Estimates for ideal, clean interfaces

crystal	functional	remark	work of separation [J m-2]
I4/m Ti5Te4(100) on P4/nmm ZrSiS(001)	estimated r²SCAN+rVV10	-	0.28
hexagonal NbN (10-11) on top of hexagonal ZrTe (10-11)	estimated r²SCAN+rVV10	-	3.02
orthorhombic YGe (010) on top of hexagonal MnSb (10-10)	estimated r²SCAN+rVV10	-	1.72
hexagonal LiPd (10-10) on top of orthorhombic Cs2S (001)	estimated r²SCAN+rVV10	this method failed a lab check: work of separation	1.01
hexagonal Zr (10-10) on top of cubic V3Ge (100)	estimated r²SCAN+rVV10	-	4
cubic SrTiO3 (110) on top of cubic CdTe (110)	estimated r²SCAN+rVV10	-	0.39
I4/mmm In(001) on Cmcm SrSn(111)	estimated r²SCAN+rVV10	-	1.01
cubic TbTe (100) on top of hexagonal Ti2AlN (0001)	estimated r²SCAN+rVV10	-	2.25
P-62m TaN(11-20) on P63/mmc InSe(0001)	estimated r²SCAN+rVV10	this method failed a lab check: work of separation	0.26
cubic SmRh (110) on top of cubic NaCl (100)	estimated r²SCAN+rVV10	this method failed a lab check: work of separation	0.53
Pm-3m CoAl(111) on P63/mmc Ti3SiC2(0001)	estimated r²SCAN+rVV10	-	5.05
P4/mmm NbIr(100) on Fm-3m Pd(110)	estimated r²SCAN+rVV10	-	6.31
rhombohedral Bi (01-12) on top of tetragonal CuInTe2 (110)	estimated r²SCAN+rVV10	this method failed a lab check: work of separation	0.35
P-3m1 ZrS2(0001) on P21/c Ba2Bi2O5(011)	estimated r²SCAN+rVV10	-	0.4
cubic MgAu (111) on top of orthorhombic Pd3Te2 (110)	estimated r²SCAN+rVV10	-	1.99
tetragonal NbTe4 (100) on top of cubic Nb (110)	estimated r²SCAN+rVV10	-	1.99